Estimated by a model fitted to DFT

Calculations on TaP(001) [I4₁md] grown on Fe₃Al₂Si₄(021) [Cmcm] with ML-estimated r2SCAN+rVV10 yield a W_sep of 4.59 J m-2.
Calculations on KHoS₂(101̄4) [R3̄m] grown on Bi₂GeO₅(110) [Cmc2₁] with ML-estimated r2SCAN+rVV10 yield a W_sep of 0.75 J m-2.
Calculations on AgI(100) [F4̄3m] grown on RbIO₃(112̄0) [R3m] with ML-estimated r2SCAN+rVV10 yield a W_sep of 0.32 J m-2.
Calculations on Ca₂AsI(101̄4) [R3̄m] grown on Na₃OCl(100) [Pm3̄m] with ML-estimated r2SCAN+rVV10 yield a W_sep of 1.51 J m-2.
With ML-estimated r2SCAN+rVV10, we obtain for TaAs(103) [I4₁md] grown on InTe(111) [Fm3̄m] a W_sep of 1.1 J m-2.
Calculations on Ni₃Sn₄(201̄) [C2/m] grown on TiSi₂(021) [Cmcm] with ML-estimated r2SCAN+rVV10 yield a W_sep of 2.67 J m-2.
With ML-estimated r2SCAN+rVV10, we obtain for PdGa(110) [P2₁3] grown on Sb₂S₃(100) [Pnma] (remark: this method failed a lab check: work of separation) a W_sep of 0.9 J m-2.
Calculations on Pnnm NiSb2(110) on R3c BiFeO3(11-20) with ML-estimated r2SCAN+rVV10 (remark: this method failed a lab check: work of separation) yield a W_sep of 1.03 J m-2.
Calculations on Tl(0001) on ZnF2(110) (rutile structure) with ML-estimated r2SCAN+rVV10 (remark: this method failed a lab check: a work of adhesion's change between two substrates) yield a W_sep of 0.52 J m-2.
Calculations on YPd₃(111) [Pm3̄m] grown on MoC(101̄1) [P6̄m2] with ML-estimated r2SCAN+rVV10 yield a W_sep of 2.99 J m-2.
Calculations on Fm-3m HoN(100) on I4/mmm BaO2(001) with ML-estimated r2SCAN+rVV10 yield a W_sep of 1.08 J m-2.
Calculations on Mo₃Al₂C(100) [P4₁32] grown on Ba₃In₂O₆(001) [I4/mmm] with ML-estimated r2SCAN+rVV10 (remark: this method failed a lab check: work of separation) yield a W_sep of 1.46 J m-2.
Calculations on NiS(022̄1) [R3m] grown on PbF₂(110) [Fm3̄m] with ML-estimated r2SCAN+rVV10 (remark: this method failed a lab check: work of separation) yield a W_sep of 0.36 J m-2.
Calculations on Fd-3m YRh2(100) on Fd-3m YIr2(100) with ML-estimated r2SCAN+rVV10 yield a W_sep of 5.02 J m-2.
Calculations on YSi₂(101̄1) [P6/mmm] grown on Cu₃Al(021) [Pmmn] with ML-estimated r2SCAN+rVV10 yield a W_sep of 2.25 J m-2.
With ML-estimated r2SCAN+rVV10, we obtain for I41/amd Mo2N(100) on Pmmn Cu3Ge(001) a W_sep of 2.78 J m-2.
With ML-estimated r2SCAN+rVV10, we obtain for Cu₃Au(111) [Pm3̄m] grown on Ti₃AlC₂(0001) [P6₃/mmc] a W_sep of 4.04 J m-2.
Calculations on TaN(101̄1) [P6̄2m] grown on Nb(110) [Im3̄m] with ML-estimated r2SCAN+rVV10 yield a W_sep of 4.15 J m-2.
Calculations on Cs₂SnCl₆(110) [Fm3̄m] grown on Sr₂SnS₄(010) [Ama2] with ML-estimated r2SCAN+rVV10 yield a W_sep of 0.26 J m-2.
With ML-estimated r2SCAN+rVV10, we obtain for V₆Si₅(010) [Ibam] grown on Cd₂GeAs₄(001) [Pnma] (remark: this method failed a lab check: work of separation) a W_sep of 2.07 J m-2.
With ML-estimated r2SCAN+rVV10, we obtain for Fm-3m CaSe(100) on P-4m2 AlInAs2(001) [zincblende (100)] a W_sep of 0.8 J m-2.
With ML-estimated r2SCAN+rVV10, we obtain for the K(110)–KBr(110) interface (remark: this method failed a lab check: a work of adhesion's change between two substrates) a W_sep of 0.27 J m-2.
Calculations on the Ga(010)–LiGaO₂(100) interface with ML-estimated r2SCAN+rVV10 (remark: this method failed a lab check: a work of adhesion's change between two substrates) yield a W_sep of 1.66 J m-2.
Calculations on R3m KNO3(11-20) on Cmc21 SrBi2Ta2O9(100) with ML-estimated r2SCAN+rVV10 yield a W_sep of 0.6 J m-2.